These calculated values have been blurred a little, so none is exact

4H-SiC in P63mc, As substituting for Si in the first coordination shell of a vacancy left by a missing Si atom by approximate HSE06 (remark: As_Si–v_Si(0) can rearrange into a lower defect; As_Si–v_Si can rearrange into a lower defect; v_Si can rearrange into a lower defect) -> pair binding energy for a Fermi level at mid-gap 0.77 eV
zinc-blende GaAs, Li_i defect directly beside Ga substituting for As by approximate HSE06 -> binding energy for all-neutral constituents 1.5 eV
monoclinic HfO2, F interstitial and the H_i defect on neighbouring sites by approximate HSE06 (remark: F_i–H_i can rearrange into a lower defect; the host may rearrange around F_i(0); F_i can rearrange into a lower defect) -> neutral binding energy 4.85 eV
wurtzite ZnO, Li on Zn's site next to a vacancy of Zn by approximate HSE06 (remark: Li_Zn probably holds its hole too weakly here) -> stabilization energy of the pair in Li_Zn(-1) + v_Zn(0) → Li_Zn–v_Zn(-1) 0.15 eV
α-Al2O3 in R-3c, complex of C on the O site and a N atom occupying an O site by approximate HSE06 -> association energy for C_O(-2) + N_O(-1) → C_O–N_O(-3) -0.15 eV
wurtzite AlN in P63mc, H interstitial beside Zn on the Al site by approximate HSE06 -> neutral binding energy 4.64 eV
wurtzite GaN, nearest-neighbour pair of one Mg atom in place of a host Ga atom and C on the N sublattice by approximate HSE06 -> binding energy associated with C_N(0) + Mg_Ga(-1) → C_N–Mg_Ga(-1) 0.67 eV
β-Ga2O3, Al-on-Ga substitution adjacent to a vacant O site by approximate HSE06 (remark: Al_Ga–v_O(+2) has rearranged away from the named sites) -> binding energy (Fermi level at mid-gap) -0.28 eV
β-Si3N4 in P63/m, V_Si-H_i complex by approximate HSE06 (remark: the host may rearrange around v_Si–H_i(+1); v_Si can rearrange into a lower defect) -> binding energy (positive if they attract) (v_Si(0) + H_i(+1) → v_Si–H_i(+1)) 1.44 eV
α-quartz SiO2, Al-on-Si substitution with the N_O substitutional defect as its nearest neighbour by approximate HSE06 -> binding energy, neutral complex from neutral partners 1.75 eV
silicon, C on Si's site next to Sb on Si's site by approximate HSE06 -> binding energy of the pair in charge state +1 -0.37 eV
rutile SnO2, Nb replacing a Sn atom paired with the Sn vacancy by approximate HSE06 (remark: Nb_Sn–v_Sn can rearrange into a lower defect; v_Sn(-4) may not be converged; v_Sn can rearrange into a lower defect) -> binding energy associated with Nb_Sn(+1) + v_Sn(-4) → Nb_Sn–v_Sn(-3) 3.32 eV
bixbyite In2O3, complex of Hf replacing an In atom and a H interstitial by approximate HSE06 -> binding energy of the pair in charge state +2 -0.62 eV
BN in F-43m, nearest-neighbour pair of a vacant B site and the Be-on-B substitution by approximate HSE06 (remark: Be_B–v_B can rearrange into a lower defect) -> complex binding energy for total charge 0 0.34 eV
diamond, Sn_C substitutional defect in the first coordination shell of Sn at a site normally held by C by approximate HSE06 (remark: Sn_C–Sn_C(+2) may not be converged) -> stabilization energy of the pair in Sn_C(0) + Sn_C(0) + 2 h⁺ → Sn_C–Sn_C(+2) -1.52 eV